Compound & Symmetry & Case & Theory & Remark & Result \\
\hline
Na3VOS3 & R3m & - & ML-HSE06+D3 & - & estimated band gap 2.97 eV \\
AuCNS & C2/c, monoclinic & (10-1) facet, from the bulk band edges & ML-DFT-r2SCAN & - & ionization energy 5.98 eV \\
amorphous Zr20.6Al9.1Si5.2O65.2 & - & - & ML-r2SCAN with HSE06's shift & a learned potential made the glass; this method failed a lab check & estimated Tauc gap 5.35 eV \\
zinc-blende ZnO & - & Cu atom occupying an O lattice site (Cu_O) & ML-r2SCAN with HSE06 band edges & further charges may be stable & transition level above valence band (+1/0) 1.75 eV \\
face-centered cubic Au(100) contact on tetragonal Ba4Sb2O(001) & - & - & ML-r2SCAN+rVV10 with HSE06 band edges & this method failed a lab check & electron barrier 0.34 eV \\
Al4O8Ti & C2/m, monoclinic & Cr atom occupying a Ti lattice site (Cr_Ti) & ML-r2SCAN with HSE06 band edges & further charges may be stable & transition level above valence band (0/-1) 2.51 eV \\
amorphous In35.3Sn2.4Si1.6O60.8 & - & - & ML-r2SCAN+rVV10 & a learned potential made the glass & formation energy -1.84 eV/atom \\
amorphous SiO2/HfO2 interface modified by an oxide layer of 75 at.% W and 25 at.% Ce on a cation basis & - & - & ML-DFT-r2SCAN & a learned potential made the glass; this method failed a lab check; the HfO2 is largely crystalline & threshold shift -0.393 V \\
Al3Ba2Ga3S9Se & P1, triclinic & - & ML-DFT-HSE06 & - & electronic permittivity 4.78 \\
C10H8IN3NiO & C2/m, monoclinic & (11-1) facet & ML-r2SCAN+rVV10 & - & surface energy 0.13 J/m² \\
Ca3Au4Zn2 & C2/m & - & ML-DFT-r2SCAN & - & plasma frequency 4.90 eV \\
Cs2K2S4U & P21/m, monoclinic & - & ML-r2SCAN+rVV10 & - & electron effective mass 8.0 electron masses \\
amorphous Ti22.1Al10La3.6O64.4 & - & - & ML-DFT-r2SCAN & a learned potential made the glass & static dielectric constant 22.6 \\
Zn(0001) on Mo2B(101) & - & - & ML-r2SCAN+rVV10 & this method failed a lab check & work of separation 3.14 J/m² \\
Si1−xGex (x = 0.1875)/ZnSe heterojunction (substrate: InP(001)) & - & - & ML-HSE06+SOC & this method failed a lab check & hole barrier from the first layer into the second 0.88 eV \\
Hg0.6875Zn0.1875Cd0.125Te/HgxMg1−xTe (x = 0.125) heterojunction (substrate: CdTe(001)) & - & - & ML-HSE06+SOC & this method failed a lab check & electron barrier from the first layer into the second 1.35 eV \\
Au2DyIn5Pd & P6/mmm, hexagonal & - & ML-DFT-r2SCAN & without LO-TO splitting & highest zone-center phonon 189 cm⁻¹ \\
InO3Sc & Pm-3m, cubic & neutral In-site vacancy (V_In), In-rich & ML-DFT-r2SCAN & - & formation energy 6.40 eV \\
hexagonal NbSi2(10-10) contact on orthorhombic Ag2BaSnSe4(100) & - & - & ML-r2SCAN+rVV10 with HSE06 band edges & this method failed a lab check & electron barrier 0.77 eV \\
Cu4O3Sr & Pmma, orthorhombic & - & ML-DFT-r2SCAN & without LO-TO splitting & highest zone-center phonon 634 cm⁻¹ \\
AgAlCdSe3 & Cm, monoclinic & - & ML-HSEsol & - & static dielectric constant 8.7 \\
Al3InP4 & P-43m, cubic & neutral Al-site vacancy (V_Al), Al-rich & ML-DFT-r2SCAN & - & formation energy 5.45 eV \\
Zr6N & R-3 & - & ML-DFT-r2SCAN & - & shear modulus 55 GPa \\
K3Ag3Bi2 & R-3m & Bi on Ag's site & ML-r2SCAN with HSE06 band edges & further charges may be stable & transition level above valence band (+1/0) 0.50 eV \\
single-layer α-In2Se3 (tetrahedral In down) in contact with TiC(100) & - & - & ML-r2SCAN+rVV10 & - & unrelaxed work of separation 0.34 J/m² \\
Mg3Te8Zn & R-3, rhombohedral & - & ML-HSEsol & - & electronic permittivity 9.7 \\
CdIn2GeN4 & I-42m & - & ML-DFT-r2SCAN & - & static dielectric constant 13.1 \\
In15RuSb16 & I-4m2, tetragonal & (118) facet & ML-r2SCAN+rVV10 & - & surface energy 0.66 J/m² \\
Cu(111) on TeO2(101) (paratellurite structure) & - & - & ML-r2SCAN+rVV10 with HSE06 band edges & - & electron barrier 1.52 eV \\
OSnTi3 & Cmcm, orthorhombic & - & ML-DFT-r2SCAN & - & shear modulus 52 GPa \\
Ag2I4MoO14 & C2/c, monoclinic & - & ML-DFT-r2SCAN & - & bulk modulus 32.9 GPa \\
Hf2InNi2Sb & I-42d, tetragonal & - & ML-DFT-r2SCAN & without LO-TO splitting & highest zone-center phonon 234 cm⁻¹ \\